A fitted model's guesses for known or invented materials (not simulated directly):

Within ML-r²SCAN, HfAl3 on Cd2SeTe(110) is found to have an interface energy of 0.9 J/m². SnP$_3$/β-Ga$_2$O$_3$($\bar{2}$01) was studied in ML-r²SCAN, where its interface energy equals 0.9 J/m². Fe$_3$Ge/c-BN(001) was studied in ML-r²SCAN, where its interface energy equals 4.9 J/m². Within ML-r²SCAN, MoNi3 on Si(001), with segregated Ti is found to have an interface energy of -0.4 J/m². Pt$_3$In/AlN(0001) was studied in ML-r²SCAN, where its interface energy equals 1.7 J/m². Within ML-r²SCAN, Ni3Ge on 4H-SiC(000-1) is found to have an interface energy of 1.2 J/m². Hf$_2$Ni/Si(100), with interfacial Al was studied in ML-r²SCAN, where its interface energy equals -0.1 J/m². Within ML-r²SCAN, MoN on Si(110), with segregated H is found to have an interface energy of -2.9 J/m². Within ML-r²SCAN, Pt$_5$Ga$_3$/Cd$_2$SeTe(001) is found to have an interface energy of 0.7 J/m². Pd$_3$B/diamond(100) was studied in ML-r²SCAN, where its interface energy equals 4.2 J/m². VRh/Ga$_2$AsSb(110) was studied in ML-r²SCAN, where its interface energy equals 0.3 J/m². Within ML-r²SCAN, MgIr2 on InAlAs2(110) is found to have an interface energy of 0.6 J/m².